Estimated by a model fitted to DFT

When RbLuSe2 (10-14) grown on CoSb3 (110) is calculated with ML-estimated r2SCAN+rVV10, the work of separation W_sep is 0.71 J/m^2.
We ran ML-estimated r2SCAN+rVV10 on ScPt3 (111) grown on NdS (100) and found that its work of separation W_sep is 2.26 J/m^2.
When P63/mmc Dy(0001) on I4/m Zr5Te4(110) is calculated with ML-estimated r2SCAN+rVV10, the work of separation W_sep is 1.77 J/m^2.
When Fm-3m Pt(111) on Pm-3m Ti3AlN(111) is calculated with ML-estimated r2SCAN+rVV10, the work of separation W_sep is 5.88 J/m^2.
When MnPt (101) grown on KCl (100) is calculated with ML-estimated r2SCAN+rVV10 (remark: this method failed a lab check: work of separation), the work of separation W_sep is 0.51 J/m^2.
When Ta (100) grown on SrHfO3 (010) is calculated with ML-estimated r2SCAN+rVV10 (remark: this method failed a lab check: work of separation), the work of separation W_sep is 1.84 J/m^2.
When P4/mmm MnPd(001) on P63/mmc Ta4AlC3(0001) is calculated with ML-estimated r2SCAN+rVV10, the work of separation W_sep is 4.59 J/m^2.
When CuAu(101) on BiOCl(001) (matlockite structure) is calculated with ML-estimated r2SCAN+rVV10 (remark: this method failed a lab check: a work of adhesion's change between two substrates), the work of separation W_sep is 0.43 J/m^2.
When MoC (10-10) grown on BaPdS2 (010) is calculated with ML-estimated r2SCAN+rVV10 (remark: this method failed a lab check: work of separation), the work of separation W_sep is 1.01 J/m^2.
We ran ML-estimated r2SCAN+rVV10 on Ni2In3 (0001) grown on rhombohedral MoS2 (0001) (remark: this method failed a lab check: work of separation) and found that its work of separation W_sep is 0.5 J/m^2.
We ran ML-estimated r2SCAN+rVV10 on Cu3Sn (100) grown on PtTe2 (0001) and found that its work of separation W_sep is 0.79 J/m^2.
When Pd7Se4 (010) grown on CaCN2 (01-12) is calculated with ML-estimated r2SCAN+rVV10 (remark: this method failed a lab check: work of separation), the work of separation W_sep is 0.89 J/m^2.
When P42/mnm MgH2(110) on F-43m LiAlGe(110) is calculated with ML-estimated r2SCAN+rVV10, the work of separation W_sep is 0.73 J/m^2.
When Pnma PdGe(101) on P-421m BaS3(100) is calculated with ML-estimated r2SCAN+rVV10 (remark: this method failed a lab check: work of separation), the work of separation W_sep is 1.07 J/m^2.
When CdTe (110) grown on NiF2 (110) is calculated with ML-estimated r2SCAN+rVV10, the work of separation W_sep is 0.64 J/m^2.
We ran ML-estimated r2SCAN+rVV10 on Fm-3m DyH2(111) on I-42d CuGaS2(101) (remark: this method failed a lab check: work of separation) and found that its work of separation W_sep is 1.52 J/m^2.